Estimated by a model fitted to DFT

With surrogate r2SCAN+rVV10, we obtain for an YPt2(110)/SiC(110) (F-43m) junction (remark: this method failed a lab check: work of separation) a work of interfacial separation of 3.42 J m-2.
With surrogate r2SCAN+rVV10, we obtain for a ScPd3(111)/CoPt(001) junction a work of interfacial separation of 3.51 J m-2.
With surrogate r2SCAN+rVV10, we obtain for a SrTl(110)/VN(100) junction a work of interfacial separation of 1.28 J m-2.
With surrogate r2SCAN+rVV10, we obtain for P21/m PbTi3O7(001) on P63/mmc CuScO2(10-10) a work of interfacial separation of 0.96 J m-2.
Calculations on a ZnF2(100)/LaTaO4(001) junction with surrogate r2SCAN+rVV10 yield a work of interfacial separation of 1.38 J m-2.
With surrogate r2SCAN+rVV10, we obtain for a CoPt(001)/ZnGeP2(100) junction (remark: this method failed a lab check: work of separation) a work of interfacial separation of 2.95 J m-2.
With surrogate r2SCAN+rVV10, we obtain for Pnma Pt2Ge3(100) on P4/mbm Ta3B2(100) a work of interfacial separation of 5.85 J m-2.
Calculations on a trigonal La2O3(0001)/BAs(110) junction with surrogate r2SCAN+rVV10 yield a work of interfacial separation of 1.27 J m-2.
With surrogate r2SCAN+rVV10, we obtain for Fd-3m LuIr2(111) on Fd-3m YPt2(111) a work of interfacial separation of 5.1 J m-2.
With surrogate r2SCAN+rVV10, we obtain for P63/mmc Mo2GaC(0001) on I41md NbAs(101) a work of interfacial separation of 4.2 J m-2.
Calculations on Cmmm CdUO4(010) on I-42d CuGaS2(103) with surrogate r2SCAN+rVV10 yield a work of interfacial separation of 0.75 J m-2.
Calculations on a TaB(010)/GdSb(100) junction with surrogate r2SCAN+rVV10 yield a work of interfacial separation of 3.48 J m-2.